# ML estimates for known or invented materials (not first-principles results)

Crystal; Symmetry; Functional; Rigidity modulus [GPa]
LaPdThN3; P-1; ML-r2SCAN; 68
Os5P4Te6; P1; ML-r2SCAN; 108
CrAl6Ga; P4/mmm; ML-r2SCAN; 54
Ba2Mn2O4(OH)F7; P1; ML-r2SCAN; 23.2